Estimates, from a fitted model

# ML-estimated total thermal conductivity [W/(m K)]; ML-estimated highest phonon frequency [cm⁻¹]; ML-estimated modulus of rigidity [GPa]; ML-estimated formation enthalpy [eV atom⁻¹]
rubidium hexafluorotitanate | 1.65, 636, 14, -3.44
Ba4Zr3Se10 | 0.68, 267, 27, -1.91
Ba3Ge2Sb4 | 1.23, 217, 19, -0.79
BiS0.3Se0.7I | 0.58, 255, 12, -0.37
Hg0.79Cd0.21Se (I-4m2) | 0.96, 185, 15, -0.31
lithium aluminum disulfide | 10.4, 466, 23, -1.50
CuCo0.45Sn1.55S4 | 1.01, 358, 29, -0.52
In3MoP5 | 5.5, 425, 36, -0.28
Na2TiO3 | 2.85, 766, 34, -2.68
Ge3W2 (P-4c2) | 9.7, 290, 120, -0.01
Cs2ScGaTe4 | 0.65, 272, 7.8, -1.14
TmTi4Se8 | 0.97, 283, 36, -1.43
RbBiTe2 | 0.68, 126, 15, -0.61
SnAl2O4 | 3.98, 885, 42, -2.81
lithium thulium oxide (I4_1/amd) | 5.4, 593, 61, -3.27
Ba4Nb2TeO12 | 1.37, 856, 55, -2.86
BeP2Ge | 56, 602, 67, -0.36
YHSi2Se6 (P-1) | 1.28, 1191, 13, -0.87
In1.5Cu0.5Te2.3 | 2.23, 175, 17, -0.36
EuGe6N9 | 11.8, 963, 80, -0.38
Tl4PbS3 | 0.59, 224, 12, -0.38
LaSiAsSe2O3 | 2.11, 872, 26, -2.13
TiSnRh | 4.44, 244, 47, -0.67
RbCl5O3 | 0.99, 819, 5.0, -0.46
CrAgTe2 | 0.64, 230, 18, -0.32
Na2Ag4BSb3 | 8.7, 544, 12, -0.06
BaIn2GeS6 (R3) | 0.84, 409, 19, -1.07
CoSiH | 15.6, 944, 80, -0.24
Y4Ge3Se6S3 | 1.19, 312, 27, -1.44
Sm3Fe5O12 (Ia-3d) | 5.1, 722, 70, -2.55
Ba0.27Sr0.73SnO3 | 3.18, 757, 90, -2.60
Rb5Pt3I2Cl6 | 0.51, 298, 7.5, -1.39